Calculated results with some random noise added

When the Hf_{Al}–C_{Al} center in sapphire (Al2O3) is calculated with approximate DFT-HSE06 (remark: C_Al–Hf_Al(0) has rearranged away from the named sites), the E_bind (positive = bound) for (C_{Al}–Hf_{Al})^× formed from C_{Al}′ + Hf_{Al}^• is 1.95 eV. We ran approximate DFT-HSE06 on the Se_{Si}–Au_{Si} center in Si-I and found that its E_bind (positive = bound) for (Au_{Si}–Se_{Si})^• formed from Au_{Si}^× + Se_{Si}^• is 1.78 eV. We ran approximate DFT-HSE06 on the Y_{Zr}–N_{O} center in ordered Hf0.5Zr0.5O2 (Pc) (an ordered alloy) (remark: the host may rearrange around N_O–Y_Zr(+4); N_O–Y_Zr(+4) may not be converged) and found that its transition level ε(3+/4+) measured from the VBM is 1.73 eV. We ran approximate DFT-HSE06 on the Si_{C}–Mg_{Si} center in 4H-SiC and found that its E_bind (positive = bound) for (Mg_{Si}–Si_{C})′′ formed from Mg_{Si}′′ + Si_{C}^× is -0.73 eV.